Machine-learning estimates, not calculations

With ML-predicted HSE06, we obtain for tin substituting for hafnium beside selenium replacing an oxygen atom in ferroelectric orthorhombic HfO2 (remark: shallow levels aren't counted) a transition level above valence band (+4/+2) of 1.07 eV. Calculations on a complex of Te replacing an O atom and Zn substituting for In in bixbyite In2O3 with estimated HSE06 (remark: shallow levels aren't counted) yield a (+5/+3) level measured from the valence band maximum of 1.1 eV. With ML-estimated HSE06, we obtain for a nearest-neighbor pair of a K atom at an interstitial site and a vacancy on the Si site in alpha-quartz SiO2 (P3221) (remark: shallow levels aren't counted) a E(+1/0) − E_VBM of 2.05 eV. Calculations on a complex of an extra, interstitial F atom and a Li interstitial in 4H-SiC with ML-HSE06 (remark: shallow levels aren't counted) yield a +2/0 level relative to the VBM of 0.56 eV. Calculations on a vacant O site beside Se replacing an O atom in monoclinic ZrO2 with surrogate HSE06 (remark: shallow levels aren't counted) yield a transition level above valence band (+4/+2) of 1.32 eV. With ML-predicted HSE06, we obtain for B on the Ga sublattice immediately neighbouring interstitial Cl in β-Ga2O3 (remark: shallow levels aren't counted) an energy of the +1/0 transition above the valence band top of 2.77 eV. Calculations on Si substituting for Al immediately neighbouring an interstitial Cl atom in wurtzite AlN with estimated HSE06 (remark: shallow levels aren't counted) yield a thermodynamic 0/-2 level above the valence band of 5.53 eV. Calculations on interstitial N next to interstitial Ni in wurtzite GaN (P63mc) with ML-predicted HSE06 (remark: shallow levels aren't counted) yield a transition level above valence band (+1/0) of 1.94 eV.